Estimates for ideal, clean interfaces

formula	theory	remark	work of separation [J m⁻²]
P42/m La2Pd2O5(100) on R-3m Sr2NBr(0001)	estimated r2SCAN+rVV10	-	0.46
film of KNbO3(100) [Amm2] on Al2O3(100) [C2/m]	estimated r2SCAN+rVV10	-	0.75
film of Ru7B3(0001) [P6_3mc] on TiRu(100) [Pm-3m]	estimated r2SCAN+rVV10	-	5.61
film of ZrTe(11-20) [P-6m2] on GaP(111)B [F-43m]	estimated r2SCAN+rVV10	this method failed a lab check: work of separation	1.8
film of ZrRu(100) [Pm-3m] on Mg2Sn(110) [Fm-3m]	estimated r2SCAN+rVV10	this method failed a lab check: work of separation	2.99
P63mc PbI2(0001) on R-3m NaLuS2(0001)	estimated r2SCAN+rVV10	-	0.26
film of HoMg(100) [Pm-3m] on Ti6Ge5(010) [Ibam]	estimated r2SCAN+rVV10	-	2.71
film of SrSn(001) [Cmcm] on MgAl2C2(10-11) [P-3m1]	estimated r2SCAN+rVV10	this method failed a lab check: work of separation	0.96
film of Co2Al9(001) [P2_1/c] on CuScS2(11-20) [P3m1]	estimated r2SCAN+rVV10	this method failed a lab check: work of separation	1.69
film of Ta2Se3(10-1) [P2_1/m] on PdCu3(100) [Pm-3m]	estimated r2SCAN+rVV10	-	1.36
Fm-3m PrN(100) on F-43m InAs(110)	estimated r2SCAN+rVV10	-	0.64
film of PrPt2(111) [Fd-3m] on Au(111) [Fm-3m]	estimated r2SCAN+rVV10	-	2.84
film of SrPd2(111) [Fd-3m] on ThRh3(100) [Pm-3m]	estimated r2SCAN+rVV10	-	2.62
Cmcm Pd3S(110) on Cmce KO(010)	estimated r2SCAN+rVV10	this method failed a lab check: work of separation	1
film of Ta2Se(001) [P4/nmm] on TaNi2(112) [I4/mmm]	estimated r2SCAN+rVV10	-	1.48
Cu3Au(111) deposited on rock salt-type SrO(110)	estimated r2SCAN+rVV10	this method failed a lab check: a work of adhesion's change between two substrates	1.25
P-4m2 AlGaAs2(112) [zincblende (110)] on Pnma La2TiO5(100)	estimated r2SCAN+rVV10	-	1.89
TiN(001) deposited on CuAl2-type Ta2B(101)	estimated r2SCAN+rVV10	this method has passed no lab check, and failed one on pairs that react	3.57
Pd(001) deposited on HfO2(001) (tetragonal zirconia type)	estimated r2SCAN+rVV10	this method failed a lab check: a work of adhesion's change between two substrates	1.3
film of Pd(100) [Fm-3m] on SrZn2As2(10-11) [P-3m1]	estimated r2SCAN+rVV10	this method failed a lab check: work of separation	2.08
film of LaSn3(110) [Pm-3m] on VRh3(110) [Pm-3m]	estimated r2SCAN+rVV10	-	3.51
film of ZrMo2(110) [Fd-3m] on Cu2SnS3(010) [Cc]	estimated r2SCAN+rVV10	this method failed a lab check: work of separation	3.64
film of YGe(010) [Cmcm] on TbZn(100) [Pm-3m]	estimated r2SCAN+rVV10	-	2.43
film of Si2N2O(110) [Cmc2_1] on ScN(100) [Fm-3m]	estimated r2SCAN+rVV10	-	1.75